Estimates for ideal, clean interfaces

I4/mmm Ca4As2O(001) on F-43m ScAuSn(100)
functional: surrogate r²SCAN+rVV10
work of separation: 1.54 J/m²

ThRh3(111)/YOF(0001) junction
functional: surrogate r²SCAN+rVV10
remark: this method failed a lab check: work of separation
work of separation: 0.67 J/m²

Na(110)/Mo2N(001) junction
functional: surrogate r²SCAN+rVV10
work of separation: 1.18 J/m²

BiOBr(001)/MgIn2S4(100) junction
functional: surrogate r²SCAN+rVV10
work of separation: 0.18 J/m²

InBi(102)/trigonal GeO2(10-10) junction
functional: surrogate r²SCAN+rVV10
remark: this method failed a lab check: work of separation
work of separation: 1.57 J/m²

TaIr3(100)/TmMg(110) junction
functional: surrogate r²SCAN+rVV10
work of separation: 4.54 J/m²

V2C(110)/NbSe3(001) junction
functional: surrogate r²SCAN+rVV10
work of separation: 3.83 J/m²

Pm-3m LaZn(111) on Pm-3m VIr3(111)
functional: surrogate r²SCAN+rVV10
work of separation: 3.46 J/m²

I4/mcm Cr5B3(101) on Fm-3m Ir(110)
functional: surrogate r²SCAN+rVV10
work of separation: 5.7 J/m²

K2Te(111)/PbBrF(001) junction
functional: surrogate r²SCAN+rVV10
work of separation: 0.17 J/m²

HoMg(100)/Ta2B(001) junction
functional: surrogate r²SCAN+rVV10
work of separation: 3.44 J/m²

hexagonal GaN(11-20)/Ca2Sn(001) junction
functional: surrogate r²SCAN+rVV10
work of separation: 1.45 J/m²

Ir(111)/Ti2N(210) junction
functional: surrogate r²SCAN+rVV10
work of separation: 5.25 J/m²

Nd(0001)/MoSi2(001) junction
functional: surrogate r²SCAN+rVV10
work of separation: 3.41 J/m²

K(110) on a Sc-terminated ScB2(11−21) (aluminium diboride structure) substrate
functional: surrogate r²SCAN+rVV10
remark: this method has passed no lab check, and failed one on pairs that react
work of separation: 0.57 J/m²

RhSi(110)/La2SiO5(010) junction
functional: surrogate r²SCAN+rVV10
remark: this method failed a lab check: work of separation
work of separation: 1.01 J/m²